Properties predicted by machine learning for known or invented materials (not calculations):

[ML-r²SCAN] tetragonal LaTi2V2(116) surface in I4/mmm, #139: work function Φ = 3.2 eV
[ML-r²SCAN] orthorhombic SrTiN2 in P2_12_12_1, #19: enthalpy of formation = -1.5 eV/atom
[ML-r2SCAN+rVV10] orthorhombic LaRh(010)/cubic ZrOS(110) stack (remark: this method failed a lab check): work of interfacial separation = 1.6 J m⁻²
[ML-r²SCAN] rhombohedral ordered CaTe0.25S0.75 in R3m, #160, temperature: 300: mean κ_lat at 300 K with no phonon–isotope scattering (r2SCAN phonon BTE) = 3 W m⁻¹ K⁻¹